# Learned estimates of DFT results for real and hypothetical materials (not simulated directly)

Within ML-r2SCAN+rVV10, the NiGe(10-10) surface [P6/mmm] is found to have a work function of 4.70 eV.

a La<sub>3</sub>Ta/amorphous HfO<sub>2</sub> gate stack was studied in ML-r²SCAN (remark: a learned potential made the glass), where its unrelaxed work of separation equals 3.08 J/m².

Hg0.5625Zn0.3125Cd0.125S0.125Se0.875/In0.75Al0.25As on Al0.8125Ga0.1875P(001) was studied in ML-HSE06 + spin-orbit coupling (remark: this method failed a lab check), where its E<sub>v</sub>(Hg<sub>0.5625</sub>Zn<sub>0.3125</sub>Cd<sub>0.125</sub>S<sub>0.125</sub>Se<sub>0.875</sub>) - E<sub>v</sub>(In<sub>0.75</sub>Al<sub>0.25</sub>As) equals -0.41 eV.

Within ML-r²SCAN, La<sub>2</sub>PdSi<sub>2</sub> [P6<sub>3</sub>mc] is found to have a bulk modulus B<sub>0</sub> of 80 GPa.

NaBr (100) deposited on LaAsTe (100), lattice match 2 was studied in ML-r2SCAN+rVV10 with HSE06 band edges, where its E<sub>v</sub>(NaBr) - E<sub>v</sub>(LaAsTe) equals -3.79 eV.

Hf<sub>4</sub>CuSi<sub>4</sub> in contact with InGaP<sub>2</sub> (001) was studied in ML-r²SCAN, where its interfacial energy equals 0.25 J/m².

Within ML-r²SCAN, Li2BePbO4 [I-4] (at 300 K) is found to have a lattice thermal conductivity κ<sub>pure</sub> of isotopically pure material of 9.6 W/m-K.

Within ML-r²SCAN, MgBeW2N4 [R3m] is found to have an orientation-averaged linear expansion coefficient α(300 K) of 5.6 10⁻⁶/K.